Machine-learning estimates for materials that may not exist (not calculations)

With ML-DFT (r2SCAN), we obtain for PdHfSi₂P₂ (space group P4mm, no. 99) an imaginary part of the interband dielectric function at 2 eV of 17.